All values below are estimates from a machine-learned model of what the named method would give, not calculations or measurements. Some random noise has been added.

Applied to Cd on Si's site next to Co on Si's site in diamond cubic Si (Fd-3m), ML-estimated HSE gives the Eb (neutral pair from neutral constituents, energy cost of separating the pair) as 0.7 eV.
The value we adopt for the ML-estimated HSE binding energy (neutral defects, positive = bound) of a pair made of Ga incorporated on the Si sublattice and Y incorporated on the Si sublattice (Ga_Si–Y_Si) in zinc-blende SiGe (an ordered alloy) is about 0.7 eV.
When Ag on Ge's site next to Mn on Ge's site in diamond-cubic Ge (Fd-3m) is treated with ML-estimated HSE, the Eb (> 0 is attractive) for neutral defects is 0.2 eV.
The ML-estimated HSE pairing energy (> 0 is attractive) for neutral pair from neutral constituents for Li on Ge's site next to interstitial Mo in diamond-cubic Ge (Fd-3m) is about 2.22 eV.
At the ML-estimated HSE level, the attachment energy (one extra neutral interstitial joining a neutral cluster, positive if bound) for the defect in diamond cubic Si (Fd-3m) made by adding the Ru_i defect to a single S4V defect is 1.1 eV.
